Pd4 Sn6 Sr1 [I-42m]; ML-r2SCAN; E_form -0.5 eV/atom
Ag1 Ga1 Hg2 S4 [I-42m]; ML-HSE06; E_form -0.4 eV/atom
Cl2 F4 K1 Ta1 [P4_2/mcm]; ML-r2SCANh; E_form -3.0 eV/atom
Ga2 Pd6 Pt1 [Fmmm]; ML-r2SCAN; E_form -0.5 eV/atom